{"compound": "cubic Rb₂SiF₆", "space_group": "Fm3̄m, #225", "method": "ML-r2SCAN shifted to the HSE06 gap", "efficiency of an ideal solar cell 0.5 μm thick by direct absorption [%]": 0.0}